Properties predicted by machine learning (not simulated directly).

Compound & Symmetry & System & Theory & Remark & Result \\
\hline
ordered CdS0.25Se0.75 & #160 & Mg at the Cd position, in the growth environment that most promotes this defect & ML-r²SCAN+rVV10 with HSE06 band edges & further charges may be stable & defect formation energy ΔH_D,q (q = 0, E_F = E_V) 0.06 eV \\
Ba2U3S6 & C2/m & - & ML-r²SCAN+rVV10 & - & single-crystal elastic constant C11 95 GPa \\
As3CrO9 & #15 & - & ML-r²SCAN+U & - & single-crystal elastic constant C33 96 GPa \\
Mo2O9Sr3 & #15 & Nb at the Mo position & ML-DD-RSH-CAM & further charges may be stable & (0/+1) level's depth below the conduction band minimum 3.27 eV \\